Machine-learning estimates, not calculations

estimated r2SCAN+rVV10 predicts that LaNi₂(110) (Fd3̄m) on a CsBr(110) (Pm3̄m) substrate (remark: this method failed a lab check: work of separation) has a work of separation of 0.51 J/m².
estimated r2SCAN+rVV10 predicts that GeSe(100) (Pnma) on a RbLuS₂(101̄4) (R3̄m) substrate has a work of separation of 0.49 J/m².
estimated r2SCAN+rVV10 gives a film of RuAl(110) on TiSi₂(111) (C54 type) (remark: this method has passed no lab check, and failed one on pairs that react) a work of separation of 3.63 J/m².
estimated r2SCAN+rVV10 gives SnSe₂(0001) (P3̄m1) on an AgGaSe₂(110) (I4̄2d) substrate a work of separation of 0.21 J/m².